Machine-learning estimates, not calculations

estimated r2SCAN+rVV10 gives Pnma PdGe(011) on R-3m Ca2PI(0001) (remark: this method failed a lab check: work of separation) a work of separation of 0.3 J m-2.
estimated r2SCAN+rVV10 predicts that a hexagonal C(0001)/Ni₃S₂(101̄1) stack has a work of separation of 0.39 J m-2.
estimated r2SCAN+rVV10 gives a Cd(101̄0)/ZnCN₂(100) stack (remark: this method failed a lab check: work of separation) a work of separation of 0.4 J m-2.
estimated r2SCAN+rVV10 gives a CdCl₂(0001)/MgGeAs₂(110) stack a work of separation of 0.18 J m-2.
estimated r2SCAN+rVV10 predicts that a LaAsTe(001)/SrAs(101̄0) stack has a work of separation of 1.58 J m-2.
estimated r2SCAN+rVV10 predicts that a film of Zr(0001) on IrO₂(100) (remark: this method has passed no lab check, and failed one on pairs that react) has a work of separation of 6.34 J m-2.
estimated r2SCAN+rVV10 gives Pm-3m CuAu3(110) on Immm V3B4(110) a work of separation of 3.12 J m-2.
estimated r2SCAN+rVV10 gives P4/mmm TaRu(110) on Pnma NiGe(011) a work of separation of 3.74 J m-2.
estimated r2SCAN+rVV10 gives an Y₃GaO₆(110)/ZrS₃(001) stack a work of separation of 0.49 J m-2.
estimated r2SCAN+rVV10 gives Pnma PdSi(111) on I4/mmm MoSi2(101) a work of separation of 2.87 J m-2.
estimated r2SCAN+rVV10 predicts that a HoN(100)/ScN(100) stack has a work of separation of 1.09 J m-2.
estimated r2SCAN+rVV10 predicts that a film of NiAl(110) on WSi₂(101) (remark: this method has passed no lab check, and failed one on pairs that react) has a work of separation of 3.52 J m-2.